ML-r2SCAN+rVV10 gives monolayer ZrSe3 on Pt(111) an unrelaxed work of adhesion of 1.73 J m-2.
ML-r2SCAN+rVV10 gives 1L SnO contacted by ZrSiTe an unrelaxed work of adhesion of 0.39 J m-2.